ML-DFT-r2SCAN predicts that Sc5HfAl3 [P63/mcm] has a B_0 of 79 GPa.

ML-DFT-r2SCAN predicts that BaMg2Pb2 [P4/nmm] has a resistivity ρ at 300 K of 27.4 μΩ·cm.

ML-DFT-r2SCAN gives Sr2Ca2Sc5Sn6 [P4mm] a ΔE_f of -0.72 eV/atom.

ML-r2SCAN with HSE06 band edges gives the Sn self-interstitial (Sn_i) in Na2LaScSnGeO8 [P1] (remark: further charges may be stable) a donor level (+/0) above E_v of 3.87 eV.

ML-r2SCAN+rVV10 with HSE06 band edges gives the trinickel silicide (100) [Pm-3m]/lead telluride (100) [Fm-3m] interface (remark: this method failed a lab check) an n-type barrier height of -0.23 eV.

ML-DFT-r2SCAN predicts that a dilute Sb solute in V [P63/mmc] has an enthalpy of solution from the pure element of -0.78 eV.

ML-DFT-r2SCAN gives Mg2Ga2O5 [P21/m] a conduction-band effective mass of 0.34 m0.

ML-r2SCAN+rVV10 predicts that RuOCl2 in bilayer form (remark: this method failed a lab check) has a separation work of 0.270 J/m^2.

ML-DFT-r2SCAN gives SrSm2Nb2WO12 [I41/a] a ΔE_f of -3.24 eV/atom.

ML-DFT-r2SCAN predicts that Lu2OCl4 [P42/n] has a static relative permittivity of 9.5.

ML-DD-r2SCANH with spin-orbit coupling predicts that Sr5CrN5 [C2/m] has an estimated band-gap energy of 0.60 eV.

ML-r2SCAN+D4 gives Sn4SeTe3 [P-1] a G-modulus of 17.6 GPa.

ML-DFT-r2SCAN gives Ce3Ir5Sn [Imma] a Drude plasma frequency of 1.78 eV.

ML-DFT-HSE06 predicts that TaNb2V2CrO12 [P-1] has an estimated band-gap energy of 2.26 eV.

ML-HSE06 + SOC predicts that GaAs0.875Sb0.125/AlAs on GaP(001) (remark: this method failed a lab check) has a conduction-band offset (AlAs minus GaAs0.875Sb0.125) of -0.35 eV.

ML-DFT-r2SCAN gives the (010) surface of Mg2ZnO3 [Cmc21] (from the bulk band edges) an IP of 6.23 eV.

ML-RPBE gives the (100) surface of Ca3Cu4Sn4 [Immm] a RPBE-calculated hydrogen adsorption energy ΔE_H* of -0.26 eV.

ML-r2SCAN with HSE06's shift predicts that glassy TeO2-TiO2 (molar ratio 65:35) (remark: a learned potential made the glass; this method failed a lab check) has an estimated optical gap E_opt from Tauc extrapolation of 3.57 eV.

ML-DFT-r2SCAN gives the Co host with Y solute at T = 600 K a free energy of grain boundary segregation of -1.51 eV.

ML-r2SCAN with HSE06 band edges predicts that a Ge-on-Mo antisite (GeMo) in GeMoO4 [P2/c] (in the growth that favours it most) (remark: further charges may be stable) has a ΔH_f (E_F = E_VBM + E_g/2) of 1.22 eV.

ML-r2SCAN+rVV10 gives BaSrTh2Cl12 [P1] a hole effective mass of 4.8 m0.

ML-r2SCAN with HSE06's shift predicts that glassy Se41Ge30S29 (remark: a learned potential made the glass; this method failed a lab check) has an estimated optical gap E_opt from Tauc extrapolation of 1.86 eV.

an ML model of a dielectric-dependent hybrid + SOC predicts that La0.5Bi0.5InO3/lead metastannate grown on La0.5Bi0.5AlO3(001) (remark: this method failed a lab check) has a conduction-band offset (PbSnO3 minus La0.5Bi0.5InO3) of -1.02 eV.

ML-r2SCAN+rVV10 predicts that CsZrCu4AgTe3Se2 [P-1] has an average linear thermal expansion coefficient at 300 K of 19.1 ×10⁻⁶ K⁻¹.

ML-DFT-r2SCAN predicts that Ca2Zr7PtPb14O46 [Pmma] has a clamped-ion permittivity ε_∞ computed with the r2SCAN functional of 5.76.

ML-r2SCAN with HSE06 band edges predicts that Tl on Ge(001) (remark: this method failed a lab check) has an n-type barrier height of 0.69 eV.

ML-DFT-HSE06 gives potassium hexafluoroniobate(001) [P42/mcm] (from the bulk band edges) an IP of 10.45 eV.

ML-DFT-r2SCAN predicts that Sc5Bi3Se(11-22) [P63/mcm] has a workfunction of 3.53 eV.

ML-r2SCAN with HSE06 band edges predicts that the S vacancy (VS) in copper zinc germanium sulfide [C2/m] (in the growth that favours it most) (remark: further charges may be stable) has a ΔH_f (E_F = E_VBM + E_g/2) of 1.50 eV.

ML-r2SCAN+rVV10 predicts that C5H14AsF3O2Pu2 [P-1] has a conduction-band effective mass of 31 m0.

ML-r2SCAN+rVV10 predicts that Ba3LaS4 [Cmm2] has an estimated band-gap energy of 0.00 eV.

ML-r2SCAN+rVV10 with HSE06 band edges gives a Ca-on-As antisite (CaAs) in CaTaCu2As3 [C2] (remark: further charges may be stable) a donor level (+/0) above E_v of 0.50 eV.